{"compound": "barium indium phosphide Ba2In5P5", "space_group": "No. 62", "system": "(101) surface plane", "method": "ML-r2SCAN+rVV10", "surface energy [J m⁻²]": 0.8}
{"compound": "Al0.5625Ga0.4375As0.25Sb0.75/In0.375Ga0.625As0.5625Sb0.4375 heterojunction, pseudomorphic on GaP0.0625Sb0.9375(001)", "method": "ML-HSE06 + SOC", "remark": "this method failed a lab check", "Ec(In0.375Ga0.625As0.5625Sb0.4375) - Ec(Al0.5625Ga0.4375As0.25Sb0.75) [eV]": -0.9}
{"compound": "I4/mcm SrS2(112) on Ia-3d Gd3Ga5O12(110)", "method": "ML-r2SCAN+rVV10 with HSE06 band edges", "remark": "4f levels left out", "Ev(SrS2) - Ev(Gd3Ga5O12) [eV]": 3.2}
{"compound": "copper titanium nitride CuTi8N4", "space_group": "No. 12", "method": "ML-r2SCAN", "shear modulus G [GPa]": 89}